| formula | symmetry | method | remark | result |
|---|---|---|---|---|
| Sr<sub>2</sub>ZnNi<sub>3</sub> | Cm | ML-r²SCAN | - | bare plasma frequency ω<sub>pl</sub> 2.94 eV |
| R-3c Cr<sub>2</sub>O<sub>3</sub>(01-12)/Pm-3m NiAl(110) stack | - | ML-r²SCAN+rVV10 | this method failed a lab check | W<sub>sep</sub> 1.73 J m-2 |
| KLaMgInAgCl8 | C2/c | ML-HSE | - | predicted band gap 4.24 eV |
| orthorhombic lanthanum aluminum lead nitride La6Al3PbN4 | F222 | ML-r²SCAN+rVV10 | - | B<sub>0</sub> 79 GPa |
| Ni<sub>10</sub>H<sub>22</sub>F<sub>2</sub>N<sub>2</sub> | C2/c | ML-r²SCAN+rVV10 | - | ΔH<sub>f</sub> -0.18 eV per atom |
| Mg2Ir5GaB2 | P4/mbm | ML-r²SCAN | without LO-TO splitting | highest phonon wavenumber at q = 0 (without LO–TO splitting) 575 cm⁻¹ |
| amorphous Se-Ge-Te (18 at.% Ge and 10 at.% Te, balance Se) | - | ML-r²SCAN with HSE06's shift | a learned potential made the glass; this method failed a lab check | predicted E<sub>Tauc</sub> 1.47 eV |
| Cu<sub>2</sub>NiMn<sub>3</sub>O<sub>8</sub> | P4<sub>3</sub>32 | ML-r²SCAN+U | - | ΔH<sub>f</sub> -1.54 eV per atom |
| In0.8125Ga0.1875As/In0.3125Al0.375Ga0.3125As0.6875Sb0.3125 on Al0.0625Ga0.9375Sb(001) | - | ML-HSE06 + spin-orbit coupling | this method failed a lab check | valence band offset (In<sub>0.8125</sub>Ga<sub>0.1875</sub>As relative to In<sub>0.3125</sub>Al<sub>0.375</sub>Ga<sub>0.3125</sub>As<sub>0.6875</sub>Sb<sub>0.3125</sub>) -0.14 eV |
| GeSbPSe<sub>4</sub> | P-1 | ML-DD-r²SCANH with spin-orbit coupling | - | predicted band gap 1.65 eV |
| amorphous Si<sub>0.537</sub>N<sub>0.462</sub>:H (20 at.% H, density 2.172 g/cm³) | - | ML-r²SCAN | a learned potential made the glass | static dielectric constant 7.30 |
| CdAl<sub>4</sub>P<sub>4</sub>S | P2/m | ML-r²SCAN | - | high-frequency dielectric constant 7.02 |